Estimates, from a fitted model

For each compound: ML-estimated smallest direct gap [electron-volts]; ML-estimated formation enthalpy per atom [eV/atom]
Fm-3m Cs2AgBi(ICl2)2 2.8 -1.3
Si<sub>0.89</sub>Sb<sub>0.11</sub> 1.1 0.01
As0.0105Ge0.74V0.1995O2 3.8 -2.0
MnP<sub>3</sub>NO<sub>9</sub> 3.5 -2.1
Cs<sub>2</sub>AgBiI<sub>5.21</sub>Br<sub>0.79</sub> 2.0 -1.0
NaLiP<sub>2</sub>Se<sub>4</sub> 1.9 -0.61
Fm-3m Cs<sub>2</sub>AgBiBr<sub>1.1</sub>I<sub>4.9</sub> 2.1 -1.0
F-43m As<sub>0.95</sub>BP<sub>0.05</sub> 3.1 -0.20
Rb<sub>2</sub>Sr<sub>3</sub>Ti<sub>3</sub>CO<sub>12</sub> 4.1 -3.0